Rough figures, taken from calculations and perturbed at random.

In the case of As for Si in plane 5 (site 1, with 4 Si as neighbours) at a contact of amorphous Mo0.33Si0.67 on Si, sample 1, the segregation energy relative to the bulk from approximate HSE06 with spin–orbit coupling is -0.49 eV.
Based on approximate r2SCAN+rVV10 with HSE06 band edges, the conduction band lineup (HfNBr measured from MoTe2) for the HfNBr/MoTe2 vdW heterojunction is estimated at about -0.7 eV.
Method: approximate r2SCAN meta-GGA; property: barrier to long-range migration in three dimensions; structure: phosphorus interstitial migration in bixbyite yttria (q = -1); value: about 1.64 eV.
For the binding energy of the complex (positive = bound) for neutral pair from neutral constituents for the germanium–zinc complex (GeAl–ZnAl) in wurtzite aluminum nitride (P6_3mc, No. 186), the approximate HSE06 hybrid DFT value is 5.1 eV.
The approximate r2SCAN meta-GGA ΔE relative to the closest pair (lowest found, q = -2, d = 4.71 Å) for the beryllium–carbon complex (BeAl–CAs) in zinc-blende aluminum arsenide (F-43m, No. 216) is about -0.5 eV.
